| formula | space group | system | method | remark | result |
|---|---|---|---|---|---|
| amorphous Ti0.6Be0.4O0.97N0.42/GaSb gate stack | - | - | ML-r²SCAN with hybrid band edges | a learned potential made the glass; this method failed a lab check | conduction-edge offset (Ti0.6Be0.4O0.97N0.42 relative to GaSb) 0.76 eV |
| Pb(001) on a Li2SiO3(100) substrate | - | - | ML-r²SCAN+rVV10 with HSE06 band edges | - | electron Schottky barrier 3.68 eV |
| CuMg2PbSe4 | I-42m, no. 121 | - | ML-r²SCAN+rVV10 | - | plasma energy ħω_p 1.88 eV |
| diiridium phosphide (Ir2P) | I4/mmm, no. 139 | (112) face | ML-r²SCAN+rVV10 | - | surface energy 2.24 J/m^2 |
| Hg4MoF12 | I4/mmm | - | ML-r²SCAN+U | - | m_h* 6.0 m_e |
| Ti4B2N | P-3m1, no. 164 | (01-11) face | ML-r2SCAN | - | energy of oxygen adsorption with the regularized-restored SCAN (r²SCAN) functional -3.59 eV |
| Li2Mg2Zn3Te6 | C2, no. 5 | (100) face | ML-r²SCAN+rVV10 | - | surface energy 0.45 J/m^2 |
| Ti8V7Ga4Te32S | Imm2, no. 44 | - | ML-HSE06 | - | estimated band gap 0.39 eV |
| Y6Co3NiAg3Pd21 | Pmn2_1, no. 31 | - | ML-r2SCAN | - | estimated band gap 0.00 eV |
| Pb(O2)3 | C2/c, no. 15 | - | ML-r2SCAN | - | average linear thermal expansion coefficient at 300 K 33.8 ppm/K |
| rhombohedral RbSmO2(10-14)/cubic GaAs(110) | - | - | ML-r²SCAN+rVV10 with HSE06 band edges | 4f levels left out | hole barrier from RbSmO2 into GaAs -1.53 eV |
| Sr2CoTaO6 | Fm-3m, no. 225 | O-site N | ML-HSE06 | further charges may be stable | (+/0) defect level above the top of the valence band 1.48 eV |
| glassy germanium-silicon-antimony-selenium (13 at.% Ge, 35 at.% Si, 19 at.% Sb and 33 at.% Se) | - | - | ML-r²SCAN with HSE06's shift | a learned potential made the glass; this method failed a lab check | estimated optical band gap E_g from the Tauc plot 0.92 eV |
| Ni2CuGe3 | Cmmm | (001) surface | ML-PBEsol | - | surface energy 1.34 J/m^2 |
| Sn(SeO3)2 | P21/c | N on O's site | ML-r²SCAN with HSE06 band edges | further charges may be stable | (+/0) defect level above the top of the valence band 1.56 eV |
| MgZn7Si7Au | P6_3/mmc, no. 194 | (10-10) face | ML-r²SCAN+rVV10 | - | surface energy 0.99 J/m^2 |
| TiGeO4 | Cmmm, no. 65 | (331) face | ML-RPBE | - | adsorption energy of OH calculated with the RPBE functional 1.61 eV |
| R-3m CdCl2(0001) on Fd-3m C(110) | - | - | ML-r²SCAN+rVV10 with HSE06 band edges | - | hole barrier from CdCl2 into C -1.98 eV |
| monoclinic Te2O5(001)/tetragonal CuGaS2(103) | - | - | ML-r²SCAN+rVV10 with HSE06 band edges | - | hole barrier from Te2O5 into CuGaS2 -2.37 eV |
| AlGaSb2(001) contacted by NbO | - | - | ML-r²SCAN with HSE06 band edges | this method failed a lab check | electron Schottky barrier 0.66 eV |
| glassy Nb-Y-La-O (cation ratio Nb:Y:La = 53:38:9) | - | - | ML-r²SCAN+rVV10 | a learned potential made the glass | formation energy -3.35 eV/atom |
| ZrWN4H2 | Pm, no. 6 | - | ML-r²SCAN+rVV10 | - | estimated band gap 1.79 eV |
| Sb2TeS2 | Pa-3, no. 205 | - | ML-r²SCAN and r²SCAN+rVV10 | - | electronic contribution to the dielectric constant 15.4 |
| Sr2AlSbO5 | Pc, no. 7 | - | ML-HSE06 | - | estimated band gap 4.21 eV |